Output of a DFT surrogate for possibly hypothetical materials:

Within ML-PBE0, of the electrons alone, at long wavelengths, Mg₄SrBa₃F₁₆ (Cm, monoclinic) is found to have a refraction index of 1.465.
Within ML-r2SCAN, LaMn2C2 (Fddd) is found to have an imaginary dielectric function ε2 (interband only) at 3 eV of 11.6.
RhRuLaAs₂ (I4̄m2, tetragonal) was studied in ML-r2SCAN, where its total DOS at the Fermi energy calculated with SOC equals 0.457 per eV per atom.
Nd₂₈C₂O₄₁ (P3̄, trigonal) was studied in ML-HSE06 (remark: 4f levels left out), where its estimated minimum vertical gap between the valence and conduction bands equals 3.30 eV.
Within ML-r2SCAN+U shifted to the HSE06 gap, Cr4O(YO4)2 (P21/c) is found to have a birefringence (λ = 589 nm) of 0.047.
Ga₄Ca₃Sc₃ (Amm2, orthorhombic) was studied in ML-r2SCAN, where its reflectivity at 450 nm equals 47.3 %.
CaMoN3 (C2) was studied in ML-r2SCAN, where its ΔHf (incl. SOC) equals -0.76 eV atom⁻¹.
TaMg₁₁Y (C2/m, monoclinic) was studied in ML-r2SCAN, where its transverse contraction ratio equals 0.218.
NAsO₄ (C2/m, monoclinic) was studied in ML-r2SCAN+U shifted to the HSE06 gap, where its birefringence (λ = 589 nm) equals 0.28.
rubidium uranate (I4/mmm, tetragonal) was studied in ML-r2SCAN shifted to the HSE06 gap, where its long-wavelength refractive index equals 1.86.
Within ML-r2SCAN+U, NiZnAs₂O₇ (P2₁/c, monoclinic) is found to have a vibrational Helmholtz free energy at 600 K of -36 meV/atom.
Na4As2Se6 (C2/m) was studied in ML-r2SCAN, where its ωLO,max equals 304 cm^-1.